Rough figures, taken from calculations and perturbed at random

When the Al_Hf substitutional defect adjacent to a single O vacancy in HfZrO4 in Pc (an ordered alloy) is calculated with approximate HSE06, the pair binding energy for a Fermi level at mid-gap is 1.15 eV. When the +2 state of Be interstitial in zinc-blende InP is calculated with approximate r2SCAN, the energy barrier for diffusion (excluding formation) (in all three dimensions) is 1.02 eV.